Learned estimates of DFT results for possibly hypothetical materials (not simulated directly).

When the Ta5Si3/β-Ga2O3(001) interface is calculated with ML-r2SCAN meta-GGA, the interfacial energy is 1.15 J/m^2. We ran ML-r2SCAN+rVV10 on Ca4BiNTe in P-1, No. 2 (at 300 K) and found that its k_L (no isotope scattering) is 2.24 W m⁻¹ K⁻¹.